* Nb3Al10Sn (P-3m1): ML-DFT-r2SCAN elastic constant C44 73.2 GPa
* ThNiGe (P6_3/mmc): ML-DFT-r2SCAN elastic constant C44 47.4 GPa
* Sc12In2NiGe3Ir14 (I4/mmm): ML-DFT-r2SCAN elastic constant C44 83.6 GPa
* Ca2Cu3AuGe4 (P-4m2): ML-DFT-r2SCAN elastic constant C44 29.6 GPa